Wherever a method is named below, the value is a machine-learned estimate of what it would give, not a calculation or measurement. Some random noise has been added.

With the ML-estimated r²SCAN functional, the dopant segregation energy for ErAu on Si (111) with one ruthenium atom in an interstitial position at the interface (remark: an idealized interface) works out to about -1.4 eV.
Modelling boron substituting for Si at the interface of SiGe (110) with an overlayer of SrSi (remark: an idealized interface) with ML-estimated r²SCAN, one finds that the segregation energy (best interface site versus semiconductor bulk, negative values favour pile-up) is -0.5 eV.
What does ML-estimated r²SCAN give for the solute segregation energy (energy with the dopant at its preferred interface site less that with it in the semiconductor) of the O_i defect at the Ge (001) face beneath a layer of Cr (remark: an idealized interface)? -1.7 eV.
The ML-estimated r²SCAN data give the bulk-to-interface segregation energy for an extra sodium atom between lattice sites at the plane of contact between MoSi2 and Ge (111) (remark: an idealized interface) as about 0.0 eV.
Here the energy of segregation (dopant at the optimal interface site minus dopant in the semiconductor) for an interface between TaN and Si (111) containing the S_i defect (remark: an idealized interface) is given by ML-estimated r²SCAN as about -1.73 eV.
For nitrogen on the Si sublattice at the junction of Zr and Si (111) (remark: an idealized interface), the interface segregation energy (lowest-energy interface site minus semiconductor bulk site) expected from ML-estimated r²SCAN is -2.7 eV.
